SrZrN2(10-14) grown on ScGe(010)
functional: ML-r2SCAN+rVV10
remark: this method failed a lab check
ideal work of separation (W_sep): 1.47 J/m^2

Hf2TiSi3As2O15 [#8]
functional: ML-HSE
estimated VBM–CBM gap: 4.47 eV

amorphous Ca0.6Zr0.4O1.4/4H-SiC insulator-semiconductor interface
functional: ML-r2SCAN with hybrid band edges
remark: a learned potential made the glass; this method failed a lab check
conduction-band offset ΔEc (Ca0.6Zr0.4O1.4 minus 4H-SiC): 0.00 eV

SrHf0.75Sn0.25O3–LaAl0.5Y0.5O3 heterointerface grown on Sr0.5Ca0.5HfO3(001)
functional: an ML model of a dielectric-dependent hybrid+SOC
remark: this method failed a lab check
VBO (SrHf0.75Sn0.25O3 − LaAl0.5Y0.5O3): -0.59 eV

W2CrMn5B2 [P4/mbm], neutral B vacancy, B-rich
functional: ML-r²SCAN
formation energy E_f: 2.09 eV

GaAs–In0.5625Ga0.4375As0.125P0.875 heterointerface grown on GaAs(001)
functional: ML-HSE06+SOC
remark: this method failed a lab check
CBO (In0.5625Ga0.4375As0.125P0.875 − GaAs): 0.04 eV

NiSi3O6 [#148]
functional: ML-r2SCAN+U
hole eff. mass: 3.5 m₀

Be2SnGeP4 [#82]
functional: ML-r²SCAN
static relative permittivity: 11.3

K2Be2Si3O9 [#14], point defect Be(K)
functional: ML-r2SCAN with HSE06 band edges
remark: further charges may be stable
acceptor level (0/1−) above Ev: 5.87 eV

Na10Mn9Co5Os6O40 [P-1]
functional: ML-r2SCAN+U
hole eff. mass: 5.0 m₀

NaScHf2S6 [#162], Na vacancy migration, ion charge: 2, path: the easiest
functional: ML-HSE06 on a learned potential's paths
activation energy for migration: 1.11 eV

Cu6CoGeS8 [F-43m]
functional: ML-r²SCAN
incompressibility: 87 GPa